CuGaO2 (space group P63/mmc) | ML-r²SCAN (remark: without LO-TO splitting) | highest zone-center phonon frequency 770 cm⁻¹
monoclinic MoZn$_3$Be$_2$Cs$_2$O$_9$ (space group P2$_1$/c) | ML-r²SCAN (remark: without LO-TO splitting) | highest zone-center phonon frequency 984 cm⁻¹
orthorhombic InCs$_3$As$_2$ (space group Pbca) | ML-r²SCAN+rVV10 (remark: without LO-TO splitting) | highest zone-center phonon frequency 213 cm⁻¹
orthorhombic GaBi$_3$O$_6$ (space group Cmc2$_1$) | ML-r²SCAN+rVV10 (remark: without LO-TO splitting) | highest zone-center phonon frequency 660 cm⁻¹
Y3AlTiS7 (space group R-3) | ML-r²SCAN (remark: without LO-TO splitting) | highest zone-center phonon frequency 409 cm⁻¹
monoclinic BiLaO$_4$ (space group P2$_1$) | ML-r²SCAN (remark: without LO-TO splitting) | highest zone-center phonon frequency 634 cm⁻¹
triclinic AlCaBr$_5$ (space group P1) | ML-r²SCAN+rVV10 (remark: without LO-TO splitting) | highest zone-center phonon frequency 423 cm⁻¹
orthorhombic Zr$_6$CeO$_{14}$ (space group Pmm2) | ML-r²SCAN+rVV10 (remark: without LO-TO splitting) | highest zone-center phonon frequency 711 cm⁻¹
triclinic zinc monoantimonide (ZnSb) (space group P$\bar{1}$) | ML-r²SCAN (remark: without LO-TO splitting) | highest zone-center phonon frequency 200 cm⁻¹
cubic CuNi$_2$Mg$_3$ (space group Fd$\bar{3}$m) | ML-r²SCAN (remark: without LO-TO splitting) | highest zone-center phonon frequency 318 cm⁻¹
Ca2H2Pb2O5 (space group P43212) | ML-r²SCAN+rVV10 (remark: without LO-TO splitting) | highest zone-center phonon frequency 2588 cm⁻¹
monoclinic SnSiO$_3$ (space group C2/c) | ML-r²SCAN (remark: without LO-TO splitting) | highest zone-center phonon frequency 1101 cm⁻¹
triclinic CrCo$_2$CuO$_6$ (space group P1) | ML-r²SCAN+U (remark: without LO-TO splitting) | highest zone-center phonon frequency 654 cm⁻¹
triclinic InSrF$_5$ (space group P$\bar{1}$) | ML-r²SCAN (remark: without LO-TO splitting) | highest zone-center phonon frequency 530 cm⁻¹
monoclinic CrTiO$_3$ (space group C2/c) | ML-r²SCAN+U (remark: without LO-TO splitting) | highest zone-center phonon frequency 698 cm⁻¹
AlGaAsP (space group R-3m) | ML-r²SCAN (remark: without LO-TO splitting) | highest zone-center phonon frequency 417 cm⁻¹
monoclinic SrSnO$_4$ (space group C2) | ML-r²SCANh (remark: without LO-TO splitting) | highest zone-center phonon frequency 849 cm⁻¹
BiGaWO6 (space group P-31c) | ML-r²SCAN (remark: without LO-TO splitting) | highest zone-center phonon frequency 778 cm⁻¹
orthorhombic Al$_4$InS$_7$ (space group Pmn2$_1$) | ML-r²SCAN (remark: without LO-TO splitting) | highest zone-center phonon frequency 525 cm⁻¹
MgGa2Se4 (space group Fddd) | ML-r²SCANh (remark: without LO-TO splitting) | highest zone-center phonon frequency 316 cm⁻¹
Gd9Mn4In4Bi3S28 (space group C2/m) | ML-r²SCAN (remark: without LO-TO splitting) | highest zone-center phonon frequency 350 cm⁻¹
triclinic C$_8$H$_{10}$SrN$_4$O$_6$S$_2$ (space group P$\bar{1}$) | ML-r²SCAN+rVV10 (remark: without LO-TO splitting) | highest zone-center phonon frequency 3637 cm⁻¹
monoclinic Cd$_{10}$Si$_{10}$Sb$_3$As$_2$P$_{15}$ (space group P2$_1$) | ML-r²SCAN+rVV10 (remark: without LO-TO splitting) | highest zone-center phonon frequency 493 cm⁻¹
rhombohedral Fe$_2$GeTeO$_6$ (space group R3) | ML-r²SCAN (remark: without LO-TO splitting) | highest zone-center phonon frequency 690 cm⁻¹
orthorhombic TlDyOS$_2$ (space group Pbcm) | ML-r²SCAN (remark: without LO-TO splitting) | highest zone-center phonon frequency 569 cm⁻¹
cubic HfSe$_5$ (space group F$\bar{4}$3m) | ML-r²SCAN (remark: without LO-TO splitting) | highest zone-center phonon frequency 261 cm⁻¹
monoclinic ZrGe$_2$O$_6$ (space group C2/c) | ML-r²SCAN (remark: without LO-TO splitting) | highest zone-center phonon frequency 949 cm⁻¹
orthorhombic CuBa$_2$Si$_2$S$_7$ (space group Ibca) | ML-r²SCAN (remark: without LO-TO splitting) | highest zone-center phonon frequency 578 cm⁻¹
Bi23RuO37 (space group P1) | ML-r²SCAN (remark: without LO-TO splitting) | highest zone-center phonon frequency 702 cm⁻¹
trigonal Li$_2$RaMgP$_2$O$_8$ (space group P$\bar{3}$) | ML-r²SCAN (remark: without LO-TO splitting) | highest zone-center phonon frequency 1104 cm⁻¹
tetragonal Ti$_2$La$_3$NaO$_9$ (space group P4$_2$/mbc) | ML-HSE06 (remark: without LO-TO splitting) | highest zone-center phonon frequency 848 cm⁻¹
monoclinic CuCaS$_2$O$_8$ (space group P2$_1$/c) | ML-r²SCAN (remark: without LO-TO splitting) | highest zone-center phonon frequency 1256 cm⁻¹